Values estimated by a neural network for real and hypothetical materials.

Formula & Space group & Case & Functional & Remark & Result \\
\hline
1L-ZrSe$_{2}$ in contact with Au(100) & - & - & ML-r2SCAN+rVV10 & - & unrelaxed work of separation 0.75 J/m² \\
amorphous Ti–Si–O–N (23.6 at.% Ti, 12.2 at.% Si, 49.4 at.% O and 14.8 at.% N) & - & - & ML-r²SCAN & a learned potential made the glass & estimated gap with tail states 2.08 eV \\
amorphous Fe65B22Zn13 & - & - & ML-r²SCAN & a learned potential made the glass; the modulus is about 15% above a fully relaxed glass's & Young's modulus 160 GPa \\
As2 Mn1 O6 Sr1 & R$\bar{3}$ & absolute temperature 300 K & ML-r2SCAN+U & - & isotopically pure lattice thermal conductivity 2.21 W/(m K) \\
Mn6 O22 S2 Sr1 Y3 & F$\bar{4}$3m & - & ML-r2SCAN0 & - & electronic permittivity 4.14 \\
Ge5 Rh2 Y5 & C2/m & - & ML-r²SCAN & - & plasma frequency 2.59 eV \\
O4 S1 Sr5 & I4/mmm & - & ML-HSE06 & - & electronic permittivity 3.56 \\
Bi4 Nb2 O11 & P$\bar{1}$ & - & ML-r2SCAN, without spin-orbit coupling & - & mean electron effective mass 2.37 m_e \\